Within ML-r²SCAN+rVV10, Ni3Sn4(001) [C2/m] deposited on BaMg2Bi2(0001) [P-3m1] (remark: this method failed a lab check) is found to have an ideal work of separation of 1.12 J/m². Within ML-DFT-HSE06, K2PtHf2O6 in C2/m is found to have a predicted electronic band gap of 3.73 eV. CuBiO3 in Pnma was studied in ML-r²SCAN+U+rVV10, where its formation energy equals -0.97 eV/atom. Within ML-r²SCAN+rVV10, a neutral missing Se atom in Ga2CaBaSe5 in C2/m (Se-rich) is found to have a formation energy E_f of 2.01 eV. LiCrC2O6 in R-3 was studied in ML-DFT-r2SCAN, where its modulus of rigidity (G) equals 54 GPa. CuZn(110) on a MgGa2O4(001) (spinel type) substrate was studied in ML-r²SCAN+rVV10 (remark: this method failed a lab check), where its ideal work of separation equals 0.70 J/m². G-phase Al16Ni7Ti6 was studied in ML-DFT-r2SCAN (remark: without LO-TO splitting), where its highest-frequency Γ mode without LO–TO splitting equals 427 cm^-1. Pd with Sr in solid solution (450 K) was studied in ML-DFT-r2SCAN, where its GB segregation free energy equals -1.13 eV. a-ZrO2 covered by crystalline NbAlN2 was studied in ML-DFT-r2SCAN (remark: a learned potential made the glass; this method failed a lab check), where its WF_eff equals 3.84 eV. Within ML-DFT-r2SCAN, Hf3Mg2O8 in C2/m is found to have an electronic part of the relative permittivity (ε_el) of 3.60. the NbAs(101) [I41md]/K3Sb(10-11) [P63/mmc] interface was studied in ML-r²SCAN+rVV10 with HSE06 band edges (remark: this method failed a lab check), where its Schottky barrier Φ_n equals -0.16 eV. amorphous Ge1O1.22N0.52 on 4H-SiC was studied in ML-r²SCAN with hybrid band edges (remark: a learned potential made the glass; this method failed a lab check), where its CBO (insulator minus the semiconductor) equals -0.29 eV.